{"formula": "calcium gallium fluoride (Ca2GaF7)", "sg": "Pnma", "xc": "ML-r²SCAN+rVV10", "low-frequency dielectric constant": 6.8}
{"formula": "Fr2Si2GeO7", "sg": "I4_1/amd", "xc": "ML-r²SCAN", "low-frequency dielectric constant": 7.0}
{"formula": "RaZnSO", "sg": "C2/m", "xc": "ML-r²SCAN and r²SCAN+rVV10", "low-frequency dielectric constant": 13.0}
{"formula": "Eu2(CLi2)Br2", "sg": "C2/m", "xc": "ML-r²SCAN and HSE06", "low-frequency dielectric constant": 11.3}
{"formula": "sodium silver iridium fluoride (Na2AgIr3F12)", "sg": "C2/m", "xc": "ML-r²SCAN and HSE06", "low-frequency dielectric constant": 5.55}
{"formula": "C5H6Cl3GeN", "sg": "P2_1/c", "xc": "ML-r²SCAN+rVV10 and HSE06", "low-frequency dielectric constant": 5.34}
{"formula": "CeSeCl", "sg": "P4/nmm", "xc": "ML-r²SCAN and r²SCAN+rVV10", "low-frequency dielectric constant": 17.4}
{"formula": "Li3Mg5GeSb3", "sg": "R3m", "xc": "ML-HSEsol", "low-frequency dielectric constant": 16.8}